Properties predicted by machine learning for materials that may not exist:

With ML-DD-RSH-CAM, we obtain for Te on N's site in Na8N2Te (I41md) (remark: further charges may be stable) a donor level (+/0) above Ev of 2.57 eV.

Calculations on the Sb_O defect in bismuth pyrotitanate (C2/m, No. 12) with ML-r2SCAN with HSE06 band edges (remark: further charges may be stable) yield a donor level (+/0) above Ev of 2.32 eV.